Surrogate-model predictions

We ran estimated r2SCAN+rVV10 on CuS₂(110) on a LaS(100) substrate and found that its work of separation W_sep is 2.55 J/m^2.